formula, symmetry, functional, birefringence
KCeSi2O7, "P4/mbm, tetragonal", ML-r²SCAN+U and HSE06, 0.052
LaPm2Au3O9, "C2/m, monoclinic", ML-HSE06 hybrid DFT, 0.325
MgNi3O4, P4/mmm, ML-HSE06 hybrid DFT, 0.013
Cd2Zr7O16, "R-3, rhombohedral", ML-HSE06 hybrid DFT, 0.034
AgSbSe2, R-3, ML-HSE06 hybrid DFT, 0.574
CdS2, "Pa-3, cubic", ML-HSE06 hybrid DFT, 0.002
Cu2BeSiTeS3, "R3m, rhombohedral", ML-HSE06 hybrid DFT, 0.085
CuCoTa2O7, "P-43m, cubic", ML-HSE06 hybrid DFT, 0.011
Ba2KSbTe5, Pnma, ML-r²SCAN and r²SCAN+rVV10, 0.419
RaYF5, "P4/mmm, tetragonal", ML-r2SCAN meta-GGA, 0.023
Cu2BeSiTe4, "I-4, tetragonal", "ML-r²SCAN, of the electrons alone, at long wavelengths", 0.020
RuCuO(AsO4), "P2_1/c, monoclinic", ML-HSE06 hybrid DFT, 0.660
Na2ZnAsTe4, "I-4, tetragonal", "ML-r²SCAN, of the electrons alone, at long wavelengths", 0.354
BiInSe3, "Pna2_1, orthorhombic", "ML-r²SCANh, of the electrons alone, at long wavelengths", 0.298
Ca2LiSbS4, "Fmm2, orthorhombic", ML-HSE06 hybrid DFT, 0.286
BiSeI, Pnma, ML-r²SCAN and r²SCAN+rVV10, 0.640
La3LiO6, "P2/m, monoclinic", ML-r2SCAN meta-GGA, 0.084
CoTiAs2O6, "C2/c, monoclinic", ML-r2SCAN meta-GGA, 0.192
RbCdBi3W2O12, "Cmc2_1, orthorhombic", ML-r2SCAN meta-GGA, 0.080
MgZnSiO4, "I2_12_12_1, orthorhombic", ML-HSE06 hybrid DFT, 0.014
NiPbO2, P1, ML-HSE06 hybrid DFT, 0.230
Ba2AlVN4, "I-4, tetragonal", "ML-HSE06, of the electrons alone, at long wavelengths", 0.054
CaW2O6, "R3, rhombohedral", ML-HSE06 hybrid DFT, 0.178
Rb2CaCdF6, "P4/nbm, tetragonal", ML-r²SCAN+U and HSE06, 0.005
PbCu2SiS4, P3221, ML-r2SCAN meta-GGA, 0.036
Zn2NbTe4, "I-42m, tetragonal", ML-HSE06 hybrid DFT, 0.159
Rb4Ra3In2Fe2S6, "P-1, triclinic", ML-r²SCAN and r²SCAN+rVV10, 0.271
YWN3, "C2/c, monoclinic", ML-r2SCAN meta-GGA, 0.180
Ca3Hg2Fe(CO3)6, "P-1, triclinic", ML-r²SCAN+U and HSE06, 0.245
KC4F2H4Cl3, "C2/c, monoclinic", ML-r²SCAN and r²SCAN+rVV10, 0.096
CsRb4KSb2, "P-6m2, hexagonal", ML-r2SCAN meta-GGA, 0.128
BaCaCoF7, "P2/c, monoclinic", ML-HSE06 hybrid DFT, 0.023